Rough figures, taken from calculations and perturbed at random

When O on the F sublattice paired with the O_F substitutional defect at nearest-neighbour distance in fluorite CaF2 is calculated with approximate HSE06, the thermodynamic +1/0 level above the valence band is 3.96 eV.
When hafnium substituting for indium paired with lithium replacing a zinc atom in crystalline InGaZnO4, with Ga and Zn ordered in rows is calculated with approximate HSE06, the transition level above valence band (+1/0) is -0.03 eV.
We ran approximate HSE06 on B at a C site beside B on the C site in 3C-SiC (F-43m) and found that its transition level above valence band (+1/0) is -0.06 eV.
When the In_Ga-O_As complex in zinc-blende GaAs is calculated with approximate HSE06, the transition level above valence band (+1/-1) is 0.79 eV.
When the Ga_Si-Hf_Si pair in α-quartz SiO2 is calculated with approximate HSE06 (remark: Ga_Si–Hf_Si(0) has rearranged away from the named sites; Ga_Si–Hf_Si(-1) is lower with its parts further apart), the transition level above valence band (0/-1) is 2.59 eV.
When a single Zn atom replacing Al and the Zr_Al substitutional defect on neighbouring sites in wurtzite AlN is calculated with approximate HSE06 (remark: at or just beyond a band edge in HSE06), the ε(-1/-2) − E_V is 5.56 eV.
When a complex of carbon substituting for oxygen and a Ga_i interstitial in β-Ga2O3 (C2/m) is calculated with approximate HSE06, the energy of the +3/+1 transition above the valence band top is 1.91 eV.
When a Zr vacancy beside a vacant O site in HfZrO4 (Pc) (an ordered alloy) is calculated with approximate HSE06 (remark: v_O–v_Zr(-6) may not be converged), the -4/-6 level relative to the VBM is 5.49 eV.
When an extra H atom between lattice sites immediately neighbouring the F-on-O substitution in α-Al2O3 is calculated with approximate HSE06, the +2/0 charge-state transition energy above the VBM is 4.87 eV.
We ran approximate HSE06 on the Ge_Si-Pt_Si pair in diamond cubic Si (Fd-3m) and found that its (+2/+1) level measured from the valence band maximum is 0.25 eV.
When the Al_Hf-Sc_Hf pair in monoclinic HfO2 (P21/c) is calculated with approximate HSE06 (remark: the host may rearrange around Al_Hf–Sc_Hf(0)), the transition level above valence band (0/-2) is 1.86 eV.
We ran approximate HSE06 on As on N's site next to Fe on Ga's site in wurtzite GaN (P63mc) and found that its thermodynamic charge transition level (+2/+1) from the valence band is 0.03 eV.
We ran approximate HSE06 on a nearest-neighbor pair of P at a Si site and B on the Si site in beta-Si3N4 (P63/m) and found that its transition level above valence band (0/-2) is 3.95 eV.
We ran approximate HSE06 on a single Sn vacancy as a nearest neighbour of an empty O lattice site in rutile SnO2 (P42/mnm) (remark: v_O–v_Sn can rearrange into a lower defect) and found that its (-1/-2) level measured from the valence band maximum is 2 eV.
We ran approximate HSE06 on substitutional Ge on the Zr sublattice next to Ti on the Zr site in monoclinic ZrO2 (remark: the host may rearrange around Ge_Zr–Ti_Zr(+2)) and found that its thermodynamic +2/+1 level above the valence band is 0.39 eV.
When the nearest-neighbour pair of one Al atom in place of a host Si atom and Al occupying one Si site in hafnon, HfSiO4 is calculated with approximate HSE06 (remark: the host may rearrange around Al_Si–Al_Si(+2); the host may rearrange around Al_Si–Al_Si(+1)), the +2/+1 level, VBM-referenced is -0.01 eV.
When the Al_Mg-V_O pair in B1 MgO is calculated with approximate HSE06, the transition level above valence band (+3/+2) is 2.51 eV.
When B on Be's site next to F on O's site in wurtzite BeO (P63mc) is calculated with approximate HSE06 (remark: B_Be–F_O can rearrange into a lower defect), the transition level above valence band (-1/-2) is 8.19 eV.
When an Al atom occupying a Sc site paired with a F_O substitution in cubic Sc2O3 is calculated with approximate HSE06, the (0/-1) level measured from the valence band maximum is 5.54 eV.
We ran approximate HSE06 on a single Zr atom replacing La as a nearest neighbour of the Al-on-La substitution in A-La2O3 and found that its transition level above valence band (+1/-1) is 5.02 eV.
We ran approximate HSE06 on N on O's site next to Y on Ge's site in quartz-type GeO2 (remark: N_O–Y_Ge can rearrange into a lower defect; the host may rearrange around N_O–Y_Ge(+1)) and found that its ε(+1/0) above the valence band maximum is 3.06 eV.
We ran approximate HSE06 on S on P's site next to Sn on In's site in ZB InP and found that its transition level above valence band (+2/0) is 1.36 eV.
We ran approximate HSE06 on the Ga vacancy and Zn at a site normally held by Ga on neighbouring sites in zinc-blende GaP (F-43m) (remark: Zn_Ga–v_Ga can rearrange into a lower defect) and found that its (-3/-4) level measured from the valence band maximum is 1.71 eV.
We ran approximate HSE06 on a missing gallium atom beside substitutional zinc on the gallium sublattice in CuAu-I ordered InGaAs2 (an ordered alloy) (remark: Zn_Ga–v_Ga(-1) can rearrange into a lower defect; Zn_Ga–v_Ga(-2) is lower with its parts further apart; the host may rearrange around Zn_Ga–v_Ga(-2); Zn_Ga–v_Ga can rearrange into a lower defect) and found that its location of ε(-1/-2) above the valence band edge is -0.2 eV.